Crystal & Theory & Remark & Density [g/cm³] \\
\hline
hafnium tin oxide glass (Hf$_{0.56}$Sn$_{0.44}$O$_{2}$) & ML-r2SCAN+rVV10 & a learned potential made the glass & 8.15 \\
zirconium niobium hafnium oxide glass (Nb/(Zr+Nb+Hf) = 0.21, Hf/(Zr+Nb+Hf) = 0.09) & ML-r2SCAN+rVV10 & a learned potential made the glass & 5.72 \\
W-Ir-Ti-Zr glass (27 at.% Ir, 9 at.% Ti and 8 at.% Zr, balance W) & ML-r2SCAN & a learned potential made the glass & 16.04 \\
Ag-Sb-In glass (45 at.% Sb and 5 at.% In, balance Ag) & ML-r2SCAN+rVV10 & a learned potential made the glass & 7.91 \\